1. cubic TiC(100) on top of CsCl-type TmTl(110), lattice match 2: ML-r2SCAN+rVV10 (remark: this method failed a lab check) ideal work of separation (W_sep) 2.21 J m⁻²
2. C16H15AgN4O3Cr in P-1: ML-r2SCAN+rVV10 valence-band hole effective mass 14.1 m0
3. a-Mg0.46Ge0.42Sc0.12Ox: an ML model of a learned potential ρ 3.55 g cm⁻³
4. P4/nmm PbBrF(001) on P42/ncm AuI(001): ML-r2SCAN+rVV10 with HSE06 band edges band offset VBM(PbBrF) − VBM(AuI) -2.35 eV
5. Ba3SrCa8V8O32 in P1: ML-DFT-r2SCAN (remark: without LO-TO splitting) ω_max(Γ) 917 cm-1
6. monolayer PbI2 on ZrC(100): ML-r2SCAN+rVV10 rigid work of separation 0.30 J m⁻²
7. diamond(100) covered by PtSn2: ML-r2SCAN with HSE06 band edges (remark: this method failed a lab check) electron Schottky barrier 4.55 eV
8. amorphous ZrO2/crystalline Ti3ScN4 interface: ML-DFT-r2SCAN (remark: a learned potential made the glass) unrelaxed work of adhesion 1.98 J m⁻²
9. K2YTl2H4S6 in R-3m, (0001) surface: ML-DFT-r2SCAN surface energy γ 0.10 J m⁻²
10. La3AgGa2Se8 in Cmc21: ML-DFT-r2SCAN lattice contribution to the thermal conductivity at 300 K (directional average, single isotope per element, r2SCAN + BTE) 0.68 W m-1 K-1
11. C2/c Al2Ge2O7(100) on Pnma CaTiO3(010): ML-r2SCAN+rVV10 with HSE06 band edges band offset VBM(Al2Ge2O7) − VBM(CaTiO3) -0.55 eV
12. a-Ge–As–Sb–Te (45 at.% Ge, 20 at.% As, 14 at.% Sb and 21 at.% Te): ML-r2SCAN with HSE06's shift (remark: a learned potential made the glass; this method failed a lab check) estimated Tauc gap energy ET 0.32 eV
13. SnSiSe3 in P21/c: ML-DFT-HSE06 estimated E_gap 2.01 eV
14. β-Al1.25In0.5Ga0.25O3–β-(Al0.625Ga0.375)2O3 heterointerface, strained to β-In0.25Ga1.75O3 (010): an ML model of a dielectric-dependent hybrid + SOC (remark: this method failed a lab check) band offset VBM(β-Al1.25In0.5Ga0.25O3) − VBM(β-Al1.25Ga0.75O3) -0.10 eV
15. LaAl(PO4)2 in P-1: ML-DFT-r2SCAN electronic part of the relative permittivity at the r²SCAN level 3.06
16. Hf2Sc2GeSe4S4 in I-4, Fe at the Ge position (Fe_Ge), under the most favorable growth conditions for the defect: ML-r2SCAN+rVV10 with HSE06 band edges (remark: further charges may be stable) formation energy for EF in the middle of the band gap 0.57 eV